# Approximate values from a learned model (not calculations)

1. La9B3C6Br5 (space group Pmmn): ML-r²SCAN net spin moment 0.000 Bohr magnetons per atom
2. Ca7Al8H8 (space group P-4m2): ML-r²SCAN net spin moment 0.000 Bohr magnetons per atom
3. RbBiClF3 (space group C2/m): ML-HSE06+D3 net spin moment 0.000 Bohr magnetons per atom
4. Ca3(PO4)2 (space group P6322): ML-r²SCAN net spin moment 0.000 Bohr magnetons per atom
5. Hf5InN4 (space group P63/mmc): ML-r²SCAN net spin moment 0.000 Bohr magnetons per atom
6. PdHfScZn3O8F (space group P4mm): ML-HSE net spin moment 0.000 Bohr magnetons per atom
7. Rh2Nb4Te13 (space group C2/m): ML-r2SCAN+rVV10 net spin moment 0.000 Bohr magnetons per atom
8. Sn2NiMg2 (space group Cc): ML-r²SCAN net spin moment 0.000 Bohr magnetons per atom
9. Hf4As2CS (space group Cm): ML-r2SCAN-L net spin moment 0.000 Bohr magnetons per atom
10. Hf4OS (space group P4mm): ML-r²SCAN net spin moment 0.000 Bohr magnetons per atom
11. CrZn4Al4YLaO16 (space group P21): ML-r²SCAN net spin moment 0.000 Bohr magnetons per atom
12. Ca8GeTi7O24 (space group I4/m): ML-HSE net spin moment 0.000 Bohr magnetons per atom